Surrogate-model predictions

- wurtzite ZnO, C_i interstitial beside Zr at a Zn site: ML-HSE06 reaction energy gain for Zr_Zn(+2) + C_i(+1) → Zr_Zn–C_i(+3) -0.94 eV
- h-BN (space group P63/mmc), Fe on B's site next to Sc on B's site: ML-estimated HSE06 fixed-charge binding energy (q = -1) 0.55 eV
- wurtzite GaN (space group P63mc), complex of an interstitial O atom and As substituting for Ga at nearest-neighbour separation: ML-HSE06 binding energy (positive if they attract) (between neutral defects) 2.18 eV
- diamond cubic Si, F_i interstitial next to a Ni interstitial: surrogate HSE06 reaction energy gain for F_i(-1) + Ni_i(0) → F_i–Ni_i(-1) 0.36 eV